Surrogate-model predictions

formula; theory; remark; work of separation [J/m^2]
P42/mnm CrO2(100) on Pnma GaO2H(100); surrogate r²SCAN+rVV10; this method failed a lab check: work of separation; 1.7
Fd-3m Ca2Ta2O7(100) with a P21/c Pd7Se2(10-1) overlayer; surrogate r²SCAN+rVV10; this method failed a lab check: work of separation; 1.1